Values estimated by a neural network for materials that may not exist (not calculations)

Q: What does ML-r²SCAN+rVV10 give for TiYSi [P4/nmm, #129]?
A: The states at Fermi level is 0.450 per eV per atom.

Q: What does ML-r2SCAN give for Th2Nb5Co3Cu4Si2 [P4/nmm]?
A: The states at Fermi level is 0.64 per eV per atom.

Q: What does ML-r²SCAN+rVV10 give for Sn2BiSe4 [Fdd2, #43]?
A: The states at Fermi level is 0.330 per eV per atom.

Q: What does ML-r2SCAN give for Al2P [P4/nmm, #129]?
A: The states at Fermi level is 0.244 per eV per atom.